| crystal | symmetry | functional | predicted VBM–CBM gap [eV] |
|---|---|---|---|
| monoclinic Si4GeAs2S2 | P21 | ML-HSE | 1.55 |
| orthorhombic Cs6K3Al8As10P | Ima2 | ML-HSE | 1.91 |